Properties predicted by machine learning (not calculations)

ML-r²SCAN gives Pd₅AlPb intermetallic [P4/mmm] a plasmonic quality −ε1/ε2 at 633 nm of 0.35.
ML-r²SCAN predicts that ZnZrAu intermetallic [P4/nmm] has a plasmonic quality −ε1/ε2 at 633 nm of 0.12.
ML-r²SCAN gives Mg2AlGa2 [P63/mmc] a plasmonic quality −ε1/ε2 at 633 nm of 0.39.
ML-r²SCAN gives TaZr14In [P4/mmm] a plasmonic quality −ε1/ε2 at 633 nm of 0.38.
ML-r²SCAN gives Li₃Al intermetallic [I4/mmm] a plasmonic quality −ε1/ε2 at 633 nm of 1.93.
ML-r²SCAN predicts that CaNiSn6 [Amm2] has a plasmonic quality −ε1/ε2 at 633 nm of 0.63.
ML-r²SCAN gives Hf4O3 [I4/mmm] a plasmonic quality −ε1/ε2 at 633 nm of 0.03.
ML-r²SCAN predicts that the strontium palladium platinum germanide Sr₂Pd₃PtGe₄ [P-4m2] has a plasmonic quality −ε1/ε2 at 633 nm of 1.02.
ML-r²SCAN gives YNiZn₁₁ intermetallic [C2/m] a plasmonic quality −ε1/ε2 at 633 nm of 0.18.
ML-r²SCAN predicts that CrPd₄Ir₄ intermetallic [I4/mmm] has a plasmonic quality −ε1/ε2 at 633 nm of 0.64.
ML-r²SCAN predicts that Hf₃TaNi₂ intermetallic [Fmm2] has a plasmonic quality −ε1/ε2 at 633 nm of 0.35.
ML-r²SCAN gives the samarium platinum copper germanide Sm₂Pt₃CuGe₄ [P-4m2] a plasmonic quality −ε1/ε2 at 633 nm of 0.26.
ML-r²SCAN gives TeIn₄Ge [I4₁/amd] a plasmonic quality −ε1/ε2 at 633 nm of 0.26.
ML-r²SCAN predicts that Cu5Si [Amm2] has a plasmonic quality −ε1/ε2 at 633 nm of 0.84.
ML-r²SCAN gives Mg₂PtAu intermetallic [Fm-3m] a plasmonic quality −ε1/ε2 at 633 nm of 1.34.
ML-r²SCAN predicts that Ta₄GePdAu₃ [I-42m] has a plasmonic quality −ε1/ε2 at 633 nm of 0.05.
ML-r²SCAN gives the strontium platinum gallium boride Sr₂Pt₆GaB [R-3m] a plasmonic quality −ε1/ε2 at 633 nm of 0.05.
ML-r²SCAN predicts that MoTc intermetallic [P-3m1] has a plasmonic quality −ε1/ε2 at 633 nm of 0.06.
ML-r²SCAN predicts that MgLa₅Al intermetallic [P4/mmm] has a plasmonic quality −ε1/ε2 at 633 nm of 0.58.
ML-r²SCAN predicts that MgTaRh₂ intermetallic [P4/mmm] has a plasmonic quality −ε1/ε2 at 633 nm of 0.03.
ML-r²SCAN gives Tb₂Sn₂In intermetallic [C2] a plasmonic quality −ε1/ε2 at 633 nm of 0.02.
ML-r²SCAN predicts that Sc₂₈Ni₉AgIr₇S₁₈ [Pm] has a plasmonic quality −ε1/ε2 at 633 nm of 0.00.
ML-r²SCAN predicts that Ba₂Pt₃Mg₅ intermetallic [Ibam] has a plasmonic quality −ε1/ε2 at 633 nm of 0.64.
ML-r²SCAN gives the magnesium yttrium arsenide MgY₁₅As₄ [P4/mmm] a plasmonic quality −ε1/ε2 at 633 nm of 0.12.
ML-r²SCAN gives Ra4SrCu5 [P4/mmm] a plasmonic quality −ε1/ε2 at 633 nm of 0.00.
ML-r²SCAN predicts that Sr6Rh5Ni [Cmmm] has a plasmonic quality −ε1/ε2 at 633 nm of 0.57.
ML-r²SCAN gives ZrPd₆Zn₅ intermetallic [Cmmm] a plasmonic quality −ε1/ε2 at 633 nm of 0.08.
ML-r²SCAN gives Sr₂Zr₅Ga₇Pd₂Au₂ [P1] a plasmonic quality −ε1/ε2 at 633 nm of 0.01.
ML-r²SCAN gives Co₇Ir₅Pd₄Au₂ intermetallic [Pmmn] a plasmonic quality −ε1/ε2 at 633 nm of 0.44.
ML-r²SCAN predicts that TaTi₅Ir₂ intermetallic [P-4m2] has a plasmonic quality −ε1/ε2 at 633 nm of 0.13.
ML-r²SCAN predicts that Sc3TcGa2 [P-3m1] has a plasmonic quality −ε1/ε2 at 633 nm of 0.00.
ML-r²SCAN predicts that YSc₂Ga₃Si₂Au₅ [Pbam] has a plasmonic quality −ε1/ε2 at 633 nm of 0.01.